Estimates, from a fitted model

ML-estimated Debye temperature [K]
LuHgCu4 | 247
RhGe3 (Im-3) | 332
BaRh2Ge2 | 261
Ag6Ca2P5 | 230
Au0.9Pd0.1 | 173
RuCa2ReO6 | 473
V0.47Ta0.53 | 271
VNb0.01As1.57Se0.39 | 407
Ti2SiO | 587
HfSe (Fm-3m) | 285
YGa5B | 338
BaGe3Ir | 270
InAs0.48Sb0.52 | 222
PFeMo | 566
LuPtCo4 (F-43m) | 306
Ir0.46Mn0.54 | 388
Pd2NaP | 236
VLa | 171
TaSb | 300
Ni12Li2N7 | 404
Bi17Pt2 | 112
Rh2NbB2 | 400
CuV10S16 | 401
SbNdIn | 199